Compound  Symmetry  Case  Method  Remark  Formation energy with Fermi level in mid gap [eV]
YScO$_{3}$  #185  fluorine-on-oxygen substitution, at the defect's most favorable μ limit  ML-r²SCAN with HSE06 band edges  further charges may be stable  -1.92